CaYCuAg (F-43m) was studied in ML-r2SCAN meta-GGA, where its G equals 23.8 GPa.